Surrogate-model predictions

## Fm-3m Ca(111) on Fd-3m NdMg2(111)
surrogate r2SCAN+rVV10 results
work per unit area to separate the interface into two free surfaces: 1.32 J/m²

## WO3 (001) (monoclinic tungsten trioxide type) covered by Ti (0001)
surrogate r2SCAN+rVV10 results
remark: this method failed a lab check: a work of adhesion's change between two substrates
reversible work per unit area to separate the interface into two free surfaces: 3.78 J/m²

## Al-terminated AlB2 (0001) (aluminium diboride type) covered by Au (111)
surrogate r2SCAN+rVV10 results
remark: this method has passed no lab check, and failed one on pairs that react
reversible work per unit area to separate the interface into two free surfaces: 3.05 J/m²

## TiTc (110) [Pm-3m]/ZnCl2 (010) [Pna21] junction
surrogate r2SCAN+rVV10 results
remark: this method failed a lab check: work of separation
work per unit area to separate the interface into two free surfaces: 1.52 J/m²